Estimated by a model fitted to DFT

According to ML-HSE06, the Fe_Ga-Y_Ga complex in hexagonal GaN (remark: shallow levels aren't counted) has a 0/-1 thermodynamic level below the CBM of 0.5 eV. According to ML-estimated HSE06, a F_O substitution next to interstitial copper in low quartz (SiO2) (remark: shallow levels aren't counted) has a transition level below conduction band (0/-2) of 0.66 eV. According to ML-estimated HSE06, Cl at a site normally held by N in the first coordination shell of F substituting for N in h-BN (remark: shallow levels aren't counted) has a distance of the +2/+1 level below the conduction band of 2.54 eV. At the surrogate HSE06 level, the Sc_Al-Ni_i pair in zinc-blende AlAs (remark: shallow levels aren't counted) shows a +2/+1 thermodynamic level below the CBM of 1.84 eV. According to surrogate HSE06, the 1NN complex of Mn occupying one Al site with a vacancy left by a missing Al atom in θ-Al2O3 (remark: shallow levels aren't counted) has a depth of the -3/-4 level below the CBM of 1.73 eV. At the ML-HSE06 level, the O interstitial and one Ni atom in place of a host Hf atom side by side in ferroelectric orthorhombic HfO2 (remark: shallow levels aren't counted) shows a transition level below conduction band (-2/-4) of 3.38 eV. According to surrogate HSE06, an interstitial Cl atom and Be on the Al sublattice on neighbouring sites in wurtzite AlN (remark: shallow levels aren't counted) has a E_C − ε(0/-1) of 1.64 eV. According to ML-estimated HSE06, Si at a site normally held by Ga immediately neighbouring a single Sb atom replacing Ga in zinc-blende GaAs (remark: shallow levels aren't counted) has an energy of the +3/+2 transition below the conduction band bottom of 0.19 eV.